Estimates from a network trained on simulations for materials that may not exist

| crystal | symmetry | system | functional | lattice thermal conductivity κ_pure of isotopically pure material [W/m-K] |
|---|---|---|---|---|
| Pb₃Ca₉O₂ | P3̄m1, #164 | T/K = 300 | ML-r2SCAN meta-GGA | 2.87 |